# Machine-learning estimates for known or invented materials (not calculations)

Crystal	Symmetry	Method	Remark	Result
LaTbInSi2O8	P212121	ML-r2SCAN	-	static dielectric constant ε0 15.1
C15 PrMg2(100) deposited on anti-Ruddlesden-Popper Ca4P2O(001)	-	ML-r2SCAN+rVV10 with HSE06 band edges	this method failed a lab check; 4f levels left out	Schottky barrier height for electrons 0.25 eV